Machine-learning estimates, not calculations

Q: What does surrogate r2SCAN+rVV10 give for Fd-3m ZrW2(100) on I41/amd Mo2N(001)?
A: The work of separation is 4 J/m².

Q: What does surrogate r2SCAN+rVV10 give for Au(111) [Fm-3m] on an YCuS2(001) [Pnma] substrate (remark: this method failed a lab check: work of separation)?
A: The work of separation is 0.74 J/m².

Q: What does surrogate r2SCAN+rVV10 give for Sm(0001) [P6_3/mmc] on a ScPt(111) [Pm-3m] substrate?
A: The work of separation is 2.95 J/m².

Task: estimate the surrogate r2SCAN+rVV10 result for YGe(010) [Cmcm] on a NaLuS2(0001) [R-3m] substrate (remark: this method failed a lab check: work of separation).
Answer: work of separation 0.52 J/m²

Task: estimate the surrogate r2SCAN+rVV10 result for Fm-3m RbI(100) on P2/c InNbO4(110).
Answer: work of separation 0.48 J/m²

Task: estimate the surrogate r2SCAN+rVV10 result for Al3Sc(111) on B-ended TaB2(0001) (aluminium diboride structure) (remark: this method has passed no lab check, and failed one on pairs that react).
Answer: work of separation 2.82 J/m²

Task: estimate the surrogate r2SCAN+rVV10 result for Ba2Nb5O9(001) [P4/mmm] on a Tb(10-10) [P6_3/mmc] substrate.
Answer: work of separation 2.46 J/m²

Q: What does surrogate r2SCAN+rVV10 give for Bi(0001) [R-3m] on a Nb5N6(0001) [P6_3/mcm] substrate?
A: The work of separation is 1.44 J/m².